Ag2 S3 Se1 Si1 Sr1 (P1) by ML-r2SCAN+rVV10 → single-crystal elastic constant C11 85 GPa
Al1 Ga2 In1 Ta2 Zn2 (R3m) by ML-r²SCAN → C_abs/V of a small sphere in water (700–1350 nm) 4.45 μm²/μm³